# Learned estimates of DFT results for materials that may not exist

LaCu2 on AlGaN2(0001)
functional: ML-r2SCAN with HSE06 band edges
remark: this method failed a lab check
electron barrier: 1.1 eV

AlAsO4 [P2/c], neutral O vacancy, O-rich
functional: ML-r²SCAN
formation energy: 3.6 eV

BeHfO$_3$ [No. 148]
functional: ML-r²SCAN
formation energy: -3.3 eV per atom

BaZnH2Br2 [Cmc21]
functional: ML-r2SCAN+rVV10
static dielectric constant: 9

K$_2$TiSi$_6$O$_{15}$ [No. 2]
functional: ML-r²SCAN
formation energy: -3.0 eV per atom

Ga(010) deposited on BaF$_2$(111)
functional: ML-r2SCAN+rVV10 with HSE06 band edges
electron barrier: 3.3 eV

LaCo2Ga [Pmma]
functional: ML-r²SCAN
shear modulus: 36 GPa

K$_7$Np$_{14}$Co$_7$Te$_2$S$_{32}$ [No. 6]
functional: ML-r²SCAN
bulk modulus: 48 GPa

Cu$_2$ZnGeSe$_4$ [No. 121], hydrogen at an interstitial site, defect formation energy minimized over growth conditions
functional: ML-r2SCAN with HSE06 band edges
remark: further charges may be stable
formation energy with Fermi level in mid gap: 1.7 eV

SrTe(100) on a Ga$_2$Te$_5$(121) substrate
functional: ML-r2SCAN+rVV10 with HSE06 band edges
valence offset (film less substrate): 0.1 eV

C$_{15}$H$_{14}$CuFN$_6$O$_2$ [No. 2]
functional: ML-r2SCAN+rVV10
electron effective mass: 10 electron masses

Sc$_3$Al [No. 194]
functional: ML-r²SCAN
bulk modulus: 68 GPa

In$_{0.9375}$Al$_{0.0625}$As$_{0.1875}$P$_{0.8125}$/ZnMgS (68.75% Zn) heterojunction (substrate: Zn$_{0.375}$Cd$_{0.625}$Se(001))
functional: ML-HSE06 with spin–orbit coupling
remark: this method failed a lab check
electron barrier from the first layer into the second: 0.5 eV

Zr$_{12}$Ni$_5$Pd$_2$Pt$_5$ [No. 53]
functional: ML-r²SCAN
remark: without LO-TO splitting
highest zone-center phonon: 241 cm⁻¹

Cs$_2$NaAs$_3$O$_9$ [No. 176]
functional: ML-HSE06
remark: without LO-TO splitting
highest zone-center phonon: 980 cm⁻¹

non-crystalline (HfO$_2$)$_{0.67}$(TiO$_2$)$_{0.188}$(SiO$_2$)$_{0.094}$(Y$_2$O$_3$)$_{0.047}$
functional: ML-r2SCAN with HSE06's shift
remark: a learned potential made the glass; this method failed a lab check
estimated Tauc gap: 4.4 eV

BiSb$_3$O$_6$(10-2) [No. 11]
functional: an ML model of the study of adsorption in HSE06 (starting from r2SCAN's structures)
adsorption energy of CO by HSE06: -0.1 eV

Ac$_{10}$Se$_2$S$_3$F$_{20}$ [No. 166]
functional: ML-r²SCAN
shear modulus: 39 GPa

non-crystalline (Bi$_2$O$_3$)$_{0.905}$(SiO$_2$)$_{0.095}$
functional: ML-r2SCAN+rVV10
remark: a learned potential made the glass
Young's modulus: 42 GPa

La2CdSe4 [Fd-3m]
functional: ML-r2SCAN and r2SCAN+rVV10
electronic permittivity: 6.3

K2AsP2 [Fmmm], (100) surface
functional: ML-r²SCAN
surface energy: 0.2 J/m²

Sr$_6$N$_2$Te$_3$ [No. 167]
functional: ML-r2SCAN+rVV10
formation energy: -1.5 eV per atom

non-crystalline (SnO$_2$)$_{0.713}$(Ga$_2$O$_3$)$_{0.149}$(GeO$_2$)$_{0.138}$
functional: ML-r2SCAN+rVV10
remark: a learned potential made the glass
density: 6.1 g/cm³

amorphous Sb18Si15Te67
functional: ML-HSE06
remark: a learned potential made the glass
estimated gap without tail states: 1.5 eV

amorphous Si64Bi20La16 oxynitride with 31% N
functional: ML-r2SCAN+rVV10
remark: a learned potential made the glass
density: 4.7 g/cm³

Y$_3$Ge$_4$(001) deposited on AlAs(111)A
functional: ML-r2SCAN+rVV10
remark: this method failed a lab check
work of separation: 1.6 J/m²

MgZnMn$_4$S$_8$(001) [No. 119]
functional: ML-r²SCAN
surface energy: 0.5 J/m²

tetragonal BaTiO$_3$(100) deposited on Cu$_2$ZnSnS$_4$(100)
functional: ML-r2SCAN+rVV10
remark: this method failed a lab check
work of separation: 0.4 J/m²

Sn [No. 141], silver dissolved at low concentration
functional: ML-r²SCAN
heat of solution from its element: 0.4 eV

non-crystalline (ZnO)$_{0.45}$(HfO$_2$)$_{0.28}$(WO$_3$)$_{0.17}$(TeO$_2$)$_{0.1}$
functional: ML-r2SCAN+rVV10
remark: a learned potential made the glass
formation energy: -2.4 eV/atom

Y$_6$PtSe$_3$S$_2$ [No. 12]
functional: ML-HSE06
estimated band gap: 0.0 eV

non-crystalline Hf$_{19}$Sb$_7$Te$_{12}$Se$_{62}$ (at.%)
functional: ML-r²SCAN
remark: a learned potential made the glass
static dielectric constant: 20